In place of calculations or measurements, all entries below give a machine-learned model's estimate of what the named method would yield. Some random noise has been added.

[surrogate r2SCAN] The interfacial segregation energy for one Zn atom in place of a host Si atom at the Si(100) face beneath a layer of YPb2 (remark: an idealized interface) is -1.9 eV.
The table lists the surrogate HSE06 binding energy (positive if they attract) (between neutral defects) for the Zn-Ca pair (Zn_i–Ca_Zr) in monoclinic zirconia (P21/c) as 5.86 eV.
At the surrogate r2SCAN level, the minimum segregation energy (interface minus semiconductor interior, at the most favourable site) for the Pd_i defect at the interface of Si(111) with an overlayer of Sr (remark: an idealized interface) is -2.5 eV.
The surrogate r2SCAN result for the bulk-to-interface segregation energy of NiGe (MnP type) on Si(111) with As at a site normally held by Si at the interface (remark: an idealized interface) is -0.55 eV.
Entry for NaF(001) (rock salt structure) covered first with O impurities at 1.1e15 cm⁻² and then with Cr(110) (remark: this method failed a lab check: a work of adhesion's change between two substrates): surrogate r2SCAN+rVV10 relaxed separation work (lower of the values for leaving the impurity on the film or on the substrate) = 0.48 J/m².
The relaxed work of separation (impurity left on the energetically preferred surface) that surrogate r2SCAN assigns to ZrC(001) (rock salt structure) covered first with H at a dose of 1.0e15 cm^-2 and then with Sr(001) (remark: not checked against measurements) is 0.9 J/m².
Evaluating the binding energy (> 0 is attractive) for neutral defects for the (Ta$_\text{i}$–Ag$_\text{Ge}$) defect complex in zinc-blende SiGe (long-range-ordered alloy) with surrogate HSE06 gives 2.0 eV.
Here the sequential binding energy (energy with which the preformed neutral cluster holds one further neutral interstitial) for an interstitial Cr atom added to the Te3V cluster in diamond-cubic Ge (Fd-3m) is given by surrogate HSE06 as 1.3 eV.
Next is the Sn(100)/YF3(001) (β-YF3 structure) interface with 9.2e14 F atoms per square centimetre (remark: this method failed a lab check: a work of adhesion's change between two substrates), where surrogate r2SCAN+rVV10 puts the relaxed separation energy per unit area at 1.0 J/m².
